Surrogate-model predictions

We ran ML-predicted r²SCAN+rVV10 on an orthorhombic AlGaN₂(010) [wurtzite (10-10)]/rhombohedral Tl₂O(0001) junction and found that its work of separation is 0.68 J/m². We ran ML-predicted r²SCAN+rVV10 on a cubic V₃Ge(110)/cubic BAs(110) junction (remark: this method failed a lab check: work of separation) and found that its work of separation is 4.24 J/m². We ran ML-predicted r²SCAN+rVV10 on a cubic V₃Sb(110)/tetragonal Fe₂B(101) junction and found that its work of separation is 5.7 J/m². We ran ML-predicted r²SCAN+rVV10 on a hexagonal YCu₅(10-10)/cubic Li₂Se(111) junction (remark: this method failed a lab check: work of separation) and found that its work of separation is 0.78 J/m². When an orthorhombic HfSi(210)/orthorhombic NiSi(001) junction is calculated with ML-predicted r²SCAN+rVV10, the work of separation is 3.27 J/m². When a B2 HoRh(111)/cubic CaO(100) junction is calculated with ML-predicted r²SCAN+rVV10 (remark: this method failed a lab check: work of separation), the work of separation is 1.21 J/m². When an orthorhombic TaVO₅(101)/orthorhombic BaSiO₃(001) junction is calculated with ML-predicted r²SCAN+rVV10, the work of separation is 0.39 J/m². We ran ML-predicted r²SCAN+rVV10 on Pm-3m NdZn(100) on P-4m2 AlGaAs2(100) [zincblende (110)] (remark: this method failed a lab check: work of separation) and found that its work of separation is 1.97 J/m². When P63/m Ti3Se4(11-20) on Pnma Co2Si(101) is calculated with ML-predicted r²SCAN+rVV10, the work of separation is 2.23 J/m². We ran ML-predicted r²SCAN+rVV10 on a L10 NbIr(100)/hexagonal YCu₅(0001) junction and found that its work of separation is 4.13 J/m². We ran ML-predicted r²SCAN+rVV10 on a cubic YZn(111)/cubic TiPtSn(100) junction (remark: this method failed a lab check: work of separation) and found that its work of separation is 2.58 J/m². When a tetragonal Nb₂₁S₈(100)/hexagonal InGaO₃(0001) junction is calculated with ML-predicted r²SCAN+rVV10 (remark: this method failed a lab check: work of separation), the work of separation is 2.66 J/m².